At the ML-HSE06 + SOC level, an In$_{0.0625}$Al$_{0.875}$Ga$_{0.0625}$N/In$_{0.1875}$Al$_{0.6875}$Ga$_{0.125}$N heterostructure, (0001) orientation, at the in-plane lattice constant of GaN (remark: this method failed a lab check) shows a band offset CBM(In$_{0.1875}$Al$_{0.6875}$Ga$_{0.125}$N) − CBM(In$_{0.0625}$Al$_{0.875}$Ga$_{0.0625}$N) of -0.69 eV.
According to ML-HSE06 + SOC, an In$_{0.4375}$Ga$_{0.5625}$As$_{0.6875}$P$_{0.3125}$/AlGaAs (Al fraction 0.9375) heterostructure, (110) orientation, at the in-plane lattice constant of Ge (remark: this method failed a lab check) has a band offset CBM(Al$_{0.9375}$Ga$_{0.0625}$As) − CBM(In$_{0.4375}$Ga$_{0.5625}$As$_{0.6875}$P$_{0.3125}$) of 0.24 eV.
At the ML-HSE06 + SOC level, an InAlSb (In fraction 0.25)/AlGaSb (Al fraction 0.5) heterostructure, (001) orientation, at the in-plane lattice constant of GaSb (remark: this method failed a lab check) shows a band offset CBM(Al$_{0.5}$Ga$_{0.5}$Sb) − CBM(In$_{0.25}$Al$_{0.75}$Sb) of -0.04 eV.
At the ML-HSE06 + SOC level, In0.0625Al0.75Ga0.1875As/In0.9375Ga0.0625P on GaAs(001) (remark: this method failed a lab check) shows a band offset CBM(In$_{0.9375}$Ga$_{0.0625}$P) − CBM(In$_{0.0625}$Al$_{0.75}$Ga$_{0.1875}$As) of -0.42 eV.
According to ML-HSE06 + SOC, an In$_{0.4375}$Al$_{0.5625}$As$_{0.25}$Sb$_{0.75}$/Hg$_{0.4375}$Zn$_{0.25}$Mg$_{0.3125}$Se heterostructure, (001) orientation, at the in-plane lattice constant of InAs (remark: this method failed a lab check) has a band offset CBM(Hg$_{0.4375}$Zn$_{0.25}$Mg$_{0.3125}$Se) − CBM(In$_{0.4375}$Al$_{0.5625}$As$_{0.25}$Sb$_{0.75}$) of -0.97 eV.
At the ML-HSE06 + SOC level, an InAlP (In fraction 0.3125)/InAlAs (In fraction 0.0625) heterostructure, (001) orientation, at the in-plane lattice constant of GaAs (remark: this method failed a lab check) shows a band offset CBM(In$_{0.0625}$Al$_{0.9375}$As) − CBM(In$_{0.3125}$Al$_{0.6875}$P) of 0.16 eV.
According to ML-HSE06 + SOC, an InAsSb (Sb fraction 0.0625)/Al$_{0.0625}$Ga$_{0.9375}$As$_{0.1875}$Sb$_{0.8125}$ heterostructure, (001) orientation, at the in-plane lattice constant of GaAs$_{0.5}$P$_{0.5}$ (remark: this method failed a lab check) has a band offset CBM(Al$_{0.0625}$Ga$_{0.9375}$As$_{0.1875}$Sb$_{0.8125}$) − CBM(InAs$_{0.9375}$Sb$_{0.0625}$) of 0.68 eV.
According to ML-HSE06 + SOC, an In$_{0.625}$Al$_{0.1875}$Ga$_{0.1875}$As/InAsP (P fraction 0.5) heterostructure, (001) orientation, at the in-plane lattice constant of InP (remark: this method failed a lab check) has a band offset CBM(InAs$_{0.5}$P$_{0.5}$) − CBM(In$_{0.625}$Al$_{0.1875}$Ga$_{0.1875}$As) of -0.07 eV.
According to ML-HSE06 + SOC, a MgO/AlGaN (Al fraction 0.5625) heterostructure, (10$\bar{1}$0) orientation, at the in-plane lattice constant of AlN (remark: this method failed a lab check) has a band offset CBM(Al$_{0.5625}$Ga$_{0.4375}$N) − CBM(MgO) of -0.28 eV.
At the ML-HSE06 + SOC level, an InGaP (In fraction 0.375)/Al$_{0.6875}$Ga$_{0.3125}$As$_{0.375}$P$_{0.625}$ heterostructure, (001) orientation, at the in-plane lattice constant of MgSe (remark: this method failed a lab check) shows a band offset CBM(Al$_{0.6875}$Ga$_{0.3125}$As$_{0.375}$P$_{0.625}$) − CBM(In$_{0.375}$Ga$_{0.625}$P) of -0.06 eV.
At the ML-HSE06 + SOC level, an InAlP (In fraction 0.375)/InAlAs (In fraction 0.375) heterostructure, (001) orientation, at the in-plane lattice constant of InP (remark: this method failed a lab check) shows a band offset CBM(In$_{0.375}$Al$_{0.625}$As) − CBM(In$_{0.375}$Al$_{0.625}$P) of 0.17 eV.
At the ML-HSE06 + SOC level, a Si/SiGe (Ge fraction 0.21875) heterostructure, (110) orientation, at the in-plane lattice constant of GaAs (remark: this method failed a lab check) shows a band offset CBM(Si$_{0.78125}$Ge$_{0.21875}$) − CBM(Si) of 0.13 eV.
According to ML-HSE06 + SOC, an AlAs/In$_{0.25}$Al$_{0.5625}$Ga$_{0.1875}$As heterostructure, (110) orientation, at the in-plane lattice constant of Ge (remark: this method failed a lab check) has a band offset CBM(In$_{0.25}$Al$_{0.5625}$Ga$_{0.1875}$As) − CBM(AlAs) of 0.10 eV.
According to ML-HSE06 + SOC, a Hg$_{0.375}$Cd$_{0.125}$Mg$_{0.5}$Te/ZnSeTe (Te fraction 0.9375) heterostructure, (001) orientation, at the in-plane lattice constant of Al$_{0.5625}$Ga$_{0.4375}$Sb (remark: this method failed a lab check) has a band offset CBM(ZnSe$_{0.0625}$Te$_{0.9375}$) − CBM(Hg$_{0.375}$Cd$_{0.125}$Mg$_{0.5}$Te) of 0.60 eV.
According to ML-HSE06 + SOC, a Hg$_{0.125}$Zn$_{0.5}$Mg$_{0.375}$S$_{0.375}$Se$_{0.625}$/GaP heterostructure, (001) orientation, at the in-plane lattice constant of Al$_{0.5}$Ga$_{0.5}$P (remark: this method failed a lab check) has a band offset CBM(GaP) − CBM(Hg$_{0.125}$Zn$_{0.5}$Mg$_{0.375}$S$_{0.375}$Se$_{0.625}$) of 0.34 eV.
According to ML-HSE06 + SOC, an InGaAs (In fraction 0.8125)/AlAsSb (Sb fraction 0.25) heterostructure, (001) orientation, at the in-plane lattice constant of InP (remark: this method failed a lab check) has a band offset CBM(AlAs$_{0.75}$Sb$_{0.25}$) − CBM(In$_{0.8125}$Ga$_{0.1875}$As) of 0.85 eV.
At the ML-HSE06 + SOC level, In0.0625Ga0.9375P/AlAs on InP(110) (remark: this method failed a lab check) shows a band offset CBM(AlAs) − CBM(In$_{0.0625}$Ga$_{0.9375}$P) of 0.49 eV.
At the ML-HSE06 + SOC level, a MgSeTe (Te fraction 0.125)/InGaAs (In fraction 0.625) heterostructure, (001) orientation, at the in-plane lattice constant of GaAs (remark: this method failed a lab check) shows a band offset CBM(In$_{0.625}$Ga$_{0.375}$As) − CBM(MgSe$_{0.875}$Te$_{0.125}$) of -0.87 eV.
At the ML-HSE06 + SOC level, a ZnCdS (Zn fraction 0.625)/InGaP (In fraction 0.4375) heterostructure, (001) orientation, at the in-plane lattice constant of GaAs (remark: this method failed a lab check) shows a band offset CBM(In$_{0.4375}$Ga$_{0.5625}$P) − CBM(Zn$_{0.625}$Cd$_{0.375}$S) of 0.28 eV.
At the ML-HSE06 + SOC level, an AlGaAs (Al fraction 0.4375)/InP heterostructure, (001) orientation, at the in-plane lattice constant of In$_{0.5}$Al$_{0.5}$As$_{0.375}$P$_{0.625}$ (remark: this method failed a lab check) shows a band offset CBM(InP) − CBM(Al$_{0.4375}$Ga$_{0.5625}$As) of -0.46 eV.
At the ML-HSE06 + SOC level, In0.6875Ga0.3125As0.5625Sb0.4375/In0.5Ga0.5As on InP(001) (remark: this method failed a lab check) shows a band offset CBM(In$_{0.5}$Ga$_{0.5}$As) − CBM(In$_{0.6875}$Ga$_{0.3125}$As$_{0.5625}$Sb$_{0.4375}$) of -0.14 eV.
At the ML-HSE06 + SOC level, a Ge/In$_{0.0625}$Al$_{0.9375}$As$_{0.375}$P$_{0.625}$ heterostructure, (001) orientation, at the in-plane lattice constant of Si$_{0.75}$Ge$_{0.25}$ (remark: this method failed a lab check) shows a band offset CBM(In$_{0.0625}$Al$_{0.9375}$As$_{0.375}$P$_{0.625}$) − CBM(Ge) of -0.34 eV.
According to ML-HSE06 + SOC, an AlAs/GaAsP (P fraction 0.625) heterostructure, (001) orientation, at the in-plane lattice constant of Si$_{0.75}$Ge$_{0.25}$ (remark: this method failed a lab check) has a band offset CBM(GaAs$_{0.375}$P$_{0.625}$) − CBM(AlAs) of 0.32 eV.
At the ML-HSE06 + SOC level, a ZnCdS (Zn fraction 0.5625)/GaAsP (P fraction 0.25) heterostructure, (001) orientation, at the in-plane lattice constant of InP (remark: this method failed a lab check) shows a band offset CBM(GaAs$_{0.75}$P$_{0.25}$) − CBM(Zn$_{0.5625}$Cd$_{0.4375}$S) of 0.01 eV.